Rough figures, taken from calculations and perturbed at random.

The binding energy (positive if they attract) (between neutral defects) obtained with approximate HSE06 for F on O's site next to N on O's site in wurtzite ZnO (P63mc) is 1.81 eV.
The approximate r2SCAN (Ansatz, on a learned potential's structure, mesh ang: 32) prediction for the segregation energy per defect of a Σ13(510) grain boundary in tungsten with phosphorus segregated to interstitial site 1 is about -2.90 eV.
System: O (interstitial) at the boundary between the Si0.5Ge0.5 layer and the underlying Si(001) (1.69·10¹⁴ at./cm²) (remark: the alloy is an ordered stand-in); functional: approximate HSE06; segregation energy (from the interior of Si): about -0.1 eV.
For the hole barrier for 4H-SiC(0001) with a TaNi2Ga overlayer (remark: this method failed its lab check), the approximate r2SCAN with HSE06 band edges value is 2.07 eV.
Approximate r2SCAN+rVV10 with HSE06 band edges valence offset (film less substrate) for R-3c RhF3(01-12) on P63mc ZnO(10-10): -0.8 eV.
For the transition level below conduction band (+1/0) of an O-site vacancy (VO) in hexagonal lanthanum(III) oxide (P-3m1), approximate HSE06 yields about 0.97 eV.
Approximate HSE06 migration barrier (in all three dimensions) for O_i diffusion in zinc-blende boron arsenide (F-43m, charge state 0): about 2.46 eV.
Approximate r2SCAN (Ansatz, unrelaxed) predicts the shift of the electron barrier for Sb for Si in plane 2 (site 2, with 1 Ti and 4 Si as neighbours) at a contact of amorphous Ti0.50Si0.50 on Si, sample 7 to be 0.00 eV.
Turning to C on O's site next to Sr on Hf's site in HfO2 (Pca21), the approximate r²SCAN lowest energy found relative to the nearest pair (charge -4, 4.59 Å apart) amounts to -0.8 eV.
This section concerns the vacancy–Zn complex (VO–ZnIn) in c-indium sesquioxide, whose lowest energy found relative to the nearest pair (charge +1, 4.34 Å apart) in approximate r²SCAN is 0.73 eV.
The value we adopt for the approximate r2SCAN+rVV10 with HSE06 band edges conduction offset (film less substrate) of Ba2ZnO3(001)/BaSrTi2O6(110) [perovskite (100)] is 0.94 eV.
For the Y–Ta complex (YZr–TaZr) in m-zirconium oxide, we find the approximate HSE06 transition level below conduction band (0/-1) to be about 0.3 eV.
Our approximate HSE06 estimate of the transition level above valence band (0/-1) for O on N's site next to a vacancy of N in β-Si3N4 (P63/m) is about 4.18 eV.
